Machine-learning estimates, not calculations

Compound; Space group; Case; Functional; Remark; Result
α-quartz SiO2; -; Ge replacing a Si atom next to an extra, interstitial Fe atom; ML-estimated HSE06; shallow levels aren't counted; (+1/0) level measured from the valence band maximum 4.03 eV
zinc-blende GaAs; -; single As interstitial paired with one Cr atom in an interstitial position at nearest-neighbour distance; surrogate HSE06; shallow levels aren't counted; energy of the +1/0 transition above the valence band top 0.77 eV
wurtzite AlN; P63mc; interstitial Cr atom immediately neighbouring the Al vacancy; ML-HSE06; shallow levels aren't counted; +1/0 charge-state transition energy above the VBM 1.62 eV
m-HfO2; -; Co_i defect adjacent to one Na atom in an interstitial position; ML-predicted HSE06; shallow levels aren't counted; +2/+1 charge-state transition energy above the VBM 3.88 eV
4H-SiC; P63mc; In in place of one C atom paired with a Co_i interstitial; estimated HSE06; shallow levels aren't counted; (+3/+2) level measured from the valence band maximum 0.1 eV
2H-MoS2; P63/mmc; S_i interstitial beside Re substituting for Mo; ML-estimated HSE06; shallow levels aren't counted; thermodynamic +1/0 level above the valence band 0.83 eV
zinc-blende ZnS; -; substitutional N on the S sublattice beside Ag substituting for Zn; ML-predicted HSE06; shallow levels aren't counted; transition level for -1/-2 relative to the VBM 1.39 eV
bulk 2H-WS2; -; 1NN complex of La at a site normally held by W with Mo substituting for W; estimated HSE06; shallow levels aren't counted; +1/0 level relative to the VBM 0.07 eV
wurtzite BeO; P63mc; As_O-F_O pair; ML-estimated HSE06; shallow levels aren't counted; transition level above valence band (+2/+1) 2.18 eV
silicon; -; Cu at an interstitial site immediately neighbouring a single Mg atom replacing Si; ML-estimated HSE06; shallow levels aren't counted; transition level above valence band (+1/0) 0.21 eV
C-type Y2O3; -; Cl_O-W_Y complex; ML-HSE06; shallow levels aren't counted; energy of the +4/+3 transition above the valence band top 2.01 eV
hafnon, HfSiO4; -; Na at a site normally held by Hf and the Si-on-Hf substitution side by side; ML-estimated HSE06; shallow levels aren't counted; ε(-4/-5) above the valence band maximum 6.5 eV
rutile TiO2; -; C_O-V_O complex; ML-estimated HSE06; shallow levels aren't counted; +6/+2 ionization level above the VBM 2.54 eV
B3 AlAs; -; complex of a C_Al substitution and a Li_Al substitution; surrogate HSE06; shallow levels aren't counted; position of the +1/0 level above the VBM 0.11 eV
monoclinic ZrO2; P21/c; nearest-neighbor pair of Si in place of one Zr atom and substitutional Al on the Zr sublattice; ML-estimated HSE06; shallow levels aren't counted; thermodynamic -1/-3 level above the valence band 5.05 eV
ceria (CeO2); -; Hf_Ce-F_i pair; surrogate HSE06; shallow levels aren't counted; transition level above valence band (0/-1) 1.08 eV